A fitted model's guesses for possibly hypothetical materials (not calculations).

Sc3Ge2 [P43212, No. 96] | ML-r2SCAN | interband ε2 (0.5 eV): 44.5
BaNi10P6 [Pnma, No. 62] | ML-r2SCAN | interband ε2 (0.5 eV): 76
MoCoIr2 [Ama2, No. 40] | ML-r2SCAN | interband ε2 (0.5 eV): 72
Ti4GaCaC2 [R3, No. 146] | ML-r2SCAN | interband ε2 (0.5 eV): 39.4
Mg2Rh3Pd5 [C2/c, No. 15] | ML-r2SCAN | interband ε2 (0.5 eV): 130
Hf2Sc4Mn5Zn4Os5 [Pmma, No. 51] | ML-r2SCAN | interband ε2 (0.5 eV): 60
Zr2CoSn4IrPd4 [P1, No. 1] | ML-r2SCAN | interband ε2 (0.5 eV): 42.4
Ba6Mg5Ag [Cmmm] | ML-r2SCAN | interband ε2 (0.5 eV): 50
Mg2Pd3Sn [P-3m1] | ML-r2SCAN | interband ε2 (0.5 eV): 69
HfNi4As6P6 [Pmmn, No. 59] | ML-r2SCAN+rVV10 | interband ε2 (0.5 eV): 49
Sc5In2Si2 [Cmce, No. 64] | ML-r2SCAN | interband ε2 (0.5 eV): 57
YTiPd6 [P4/mmm, No. 123] | ML-r2SCAN | interband ε2 (0.5 eV): 6.6
Pd5ZnPt6 [P2/m, No. 10] | ML-r2SCAN | interband ε2 (0.5 eV): 151
Mg3Au2Ga3 [P-62m, No. 189] | ML-r2SCAN | interband ε2 (0.5 eV): 121
CuAu3Zn4 [R-3m, No. 166] | ML-r2SCAN | interband ε2 (0.5 eV): 52
La3NiCo2Zn3 [P-62m, No. 189] | ML-r2SCAN | interband ε2 (0.5 eV): 82
La3TeO2 [Fddd, No. 70] | ML-r2SCAN | interband ε2 (0.5 eV): 44.5
Ba2Cu2Pt3 [C2/m] | ML-r2SCAN | interband ε2 (0.5 eV): 34.9
ScPd2Sn [P63/mmc] | ML-r2SCAN | interband ε2 (0.5 eV): 35.5
Sr6Zn6Ga2Pd [Cmme, No. 67] | ML-r2SCAN | interband ε2 (0.5 eV): 72
Y5Sn8Ir3Ru4 [P4/mmm, No. 123] | ML-r2SCAN | interband ε2 (0.5 eV): 47
GePt6Zn [P4/mmm, No. 123] | ML-r2SCAN | interband ε2 (0.5 eV): 25.1
La2Pt4Zn3Al [Pmmm, No. 47] | ML-r2SCAN | interband ε2 (0.5 eV): 92
Hf2NbCo3 [P4/mmm, No. 123] | ML-r2SCAN | interband ε2 (0.5 eV): 41.3